Task: estimate the ML-r2SCANh result for monoclinic Mg10Zn2Ga6O21 [C2/m].
Answer: electronic permittivity 3.33

Q: What does ML-r2SCAN and r2SCAN+rVV10 give for hexagonal Na3Sr3GaP4 [P6_3mc]?
A: The electronic permittivity is 6.66.

Q: What does ML-r2SCAN+U and PBEsol+U give for Ca4Ti3As2O14 [P-3m1]?
A: The electronic permittivity is 4.69.

Task: estimate the ML-HSE06 result for rhombohedral KCdAsO4 [R-3].
Answer: electronic permittivity 2.82

Q: What does ML-r2SCAN give for orthorhombic CaYGaO4 [Pnma]?
A: The electronic permittivity is 3.40.

Task: estimate the ML-r2SCAN result for monoclinic P4Se4 [P2_1/c].
Answer: electronic permittivity by r2SCAN 5.77

Q: What does ML-HSE06, on the structure from r2SCAN+U give for KLaPt2O6 [Fm-3m]?
A: The electronic permittivity is 6.28.

Q: What does ML-HSE06 give for K3Dy2YTe6 [C2/m]?
A: The electronic permittivity is 5.77.

Q: What does ML-r2SCAN give for tetragonal HoNbO4 [I4_1/amd]?
A: The electronic permittivity is 3.85.

Q: What does ML-r2SCAN+U+rVV10 and HSE06 give for hexagonal RbMnCl3 [P6_3/mmc]?
A: The electronic permittivity is 2.85.

Q: What does ML-r2SCAN give for tetragonal CaGeN2 [I-42d]?
A: The electronic permittivity by r2SCAN is 5.21.

Task: estimate the ML-r2SCAN result for orthorhombic Ra4PrSbO8 [Cmmm].
Answer: electronic permittivity 4.05

Q: What does ML-r2SCAN give for monoclinic double perovskite Sr2LuTaO6?
A: The electronic permittivity is 4.11.

Task: estimate the ML-r2SCAN result for tetragonal Sr2TiO4 [P4_2/ncm].
Answer: electronic permittivity 4.49

Q: What does ML-r2SCAN give for Hf(TeO3)2 [R-3]?
A: The electronic permittivity by r2SCAN is 3.78.

Q: What does ML-HSE06 give for tetragonal Y9Al2InS18 [I-42m]?
A: The electronic permittivity is 6.28.

Q: What does ML-r2SCAN give for orthorhombic YInAs2 [Pmc2_1]?
A: The electronic permittivity by r2SCAN is 12.3.

Task: estimate the ML-r2SCAN result for tetragonal ordered Hf0.5Ti0.5O2 [I4_1/a].
Answer: electronic permittivity by r2SCAN 5.36

Task: estimate the ML-r2SCAN result for monoclinic ordered Ba0.2Ca0.8O [C2/m].
Answer: electronic permittivity by r2SCAN 3.66

Q: What does ML-HSEsol give for tetragonal Ag2HgSnS4 [I-42m]?
A: The electronic permittivity is 7.02.

Task: estimate the ML-r2SCAN result for orthorhombic HoZrPN2O9 [P2_12_12_1].
Answer: electronic permittivity 3.10

Q: What does ML-r2SCAN give for LaLuO3 [R-3c]?
A: The electronic permittivity by r2SCAN is 4.39.

Q: What does ML-r2SCAN give for InAlSeS2 [P61]?
A: The electronic permittivity by r2SCAN is 5.38.

Q: What does ML-HSE06 give for LiRuF6 [R-3]?
A: The electronic permittivity is 2.52.